Estimates, from a fitted model

# ML-estimated bulk modulus K [GPa]; ML-estimated fusion temperature [K]; ML-estimated characteristic Debye temperature [K]; ML-estimated volume per atom [Å³]; ML-estimated heat of formation [eV/atom]
monoclinic Mg2N3 [C2/m] = 84 1200 601 11.4 -0.38
ScMg2 = 51 1200 392 23 -0.10
Cu3AuS2 = 74 1100 196 16.7 -0.21
NdO2 = 156 2400 412 13.9 -3.2
tetragonal NdMgGe [I4_1md] = 65 1600 315 24 -0.72
LuRh0.5Ir4.5 = 258 2400 303 16.1 -0.35
Dy2Ti2Se7 = 66 1500 237 23 -1.6
CdSb2Sr2 = 37.4 1300 211 33 -0.9